# Machine-learning estimates for real and hypothetical materials

Calculations on a Si-on-Se antisite (Si$_{\mathrm{Se}}$) in BeLi$_2$SiSe$_4$ (I$\bar{4}$, #82) with ML-hybrid DFT (HSE06) (remark: further charges may be stable) yield a (-/0) defect level above the top of the valence band of 2.32 eV.

With ML-hybrid DFT (HSE06), we obtain for Al on Se's site in Ba4Al7InTe2Se14 (I4/m) (remark: further charges may be stable) a (-/0) defect level above the top of the valence band of 1.97 eV.

Calculations on a substitutional Li impurity at the Mg site (Li$_{\mathrm{Mg}}$) in Zn$_3$MgS$_4$ (P$\bar{4}$3m, #215) with ML-r2SCAN with HSE06 band edges (remark: further charges may be stable) yield a (-/0) defect level above the top of the valence band of 0.57 eV.

Calculations on a C monovacancy (V$_{\mathrm{C}}$) in C$_{14}$H$_{13}$Cl$_2$NO$_2$S (P$\bar{1}$, #2) with ML-hybrid DFT (HSE06) (remark: further charges may be stable) yield a (-/0) defect level above the top of the valence band of 3.64 eV.

With ML-DD-RSH-CAM, we obtain for N on a lattice site (N$_{\mathrm{O}}$) in oxygen (P3$_1$21, #152) (remark: further charges may be stable) a (-/0) defect level above the top of the valence band of 4.71 eV.

With ML-r2SCAN+rVV10 with HSE06 band edges, we obtain for Pb on Bi's site in Ca5Bi3F (I4/mcm) (remark: further charges may be stable) a (-/0) defect level above the top of the valence band of 0.00 eV.

With ML-hybrid DFT (HSE06), we obtain for a substitutional Co impurity at the Sc site (Co$_{\mathrm{Sc}}$) in scandium(III) selenide (C2/m, #12) (remark: further charges may be stable) a (-/0) defect level above the top of the valence band of 0.19 eV.

Calculations on a substitutional C impurity at the O site (C$_{\mathrm{O}}$) in V$_2$LiO$_4$ (Imma, #74) with ML-hybrid DFT (HSE06) (remark: further charges may be stable) yield a (-/0) defect level above the top of the valence band of 1.19 eV.

With ML-hybrid DFT (HSE06), we obtain for a Ge monovacancy (V$_{\mathrm{Ge}}$) in CuGe$_2$AlS$_4$ (I$\bar{4}$2m, #121) (remark: further charges may be stable) a (-/0) defect level above the top of the valence band of 0.10 eV.

With ML-hybrid DFT (HSE06), we obtain for a substitutional P impurity at the S site (P$_{\mathrm{S}}$) in tin disulfide (P4$_2$/nmc, #137) (remark: further charges may be stable) a (-/0) defect level above the top of the valence band of 1.46 eV.

With ML-r2SCAN with HSE06 band edges, we obtain for V on Cu's site in Y3Cu3Sb4 (I-43d) (remark: further charges may be stable) a (-/0) defect level above the top of the valence band of 0.39 eV.

Calculations on a substitutional Be impurity at the B site (Be$_{\mathrm{B}}$) in Mg$_8$B$_5$N$_{10}$I (Imma, #74) with ML-DD-RSH-CAM (remark: further charges may be stable) yield a (-/0) defect level above the top of the valence band of 2.02 eV.